Machine-learning estimates, not calculations

* Cu₃TaSe₄(110)/Sr₂Nb₂O₇(010) interface: surrogate r2SCAN+rVV10 work per unit area to separate the interface into two free surfaces 0.65 J m-2
* Fm-3m TiC(100) on Im-3m Nb(100): surrogate r2SCAN+rVV10 work per unit area to separate the interface into two free surfaces 3.77 J m-2
* Cd(0001)/Sr₄P₂O(001) interface: surrogate r2SCAN+rVV10 (remark: this method failed a lab check: work of separation) work per unit area to separate the interface into two free surfaces 0.94 J m-2
* MnAs(10-10)/Os(10-11) interface: surrogate r2SCAN+rVV10 work per unit area to separate the interface into two free surfaces 3.46 J m-2